According to ML-r²SCAN, Ta4CdAlC2 (P-6m2) has a plasma energy ħω_p of 3.93 eV.